- MgAl5Se8 (magnesium aluminum selenide) (F-43m): ML-r2SCAN E_f -1.0 eV per atom
- single-layer GaS supported on TiSe2: ML-r²SCAN+rVV10 with HSE06 band edges (remark: this method failed a lab check) electron barrier height 1.9 eV
- BePbO3 (beryllium lead oxide) (Pm-3m), (100) surface plane: ML-r2SCAN ionization energy 6.7 eV
- KNaLiP7 (potassium sodium lithium phosphide) (P-1): ML-DD-r²SCANH with spin-orbit coupling estimated band gap 3.0 eV
- Y-Mg-Zr-Ag compound Y3Mg10ZrAg10 (Pmna): ML-r2SCAN E_f -0.2 eV per atom
- Ni-Y-Al compound NiY4Al4 (P-42m): ML-r2SCAN rigidity modulus 36 GPa
- Mo(110) on Ga-ended Ti2GaC(0001) (211 MAX structure): ML-r²SCAN+rVV10 (remark: this method failed a lab check) W_sep 4.3 J/m^2
- CaAgScTe3 (calcium silver scandium telluride) (C2/m), (10-1) surface plane: ML-r2SCAN ionization energy 4.8 eV
- cubic Ir(100) on tetragonal TiAl(110), fit 2: ML-r²SCAN+rVV10 (remark: this method failed a lab check) W_sep 6.4 J/m^2
- hexagonal PbI2(0001) [4H polytype] on tetragonal Ba2HfS4(110): ML-r²SCAN+rVV10 with HSE06 band edges hole barrier from PbI2 into Ba2HfS4 -0.4 eV
- Se3Te2Zr10 (P6_3/mmc): ML-r²SCAN+rVV10 E_f -0.9 eV per atom
- Mg4MnO5 (magnesium manganese oxide) (Cmcm): ML-HSE06 with spin-orbit coupling where it matters, over all directions electron effective mass m* 0.4 m_e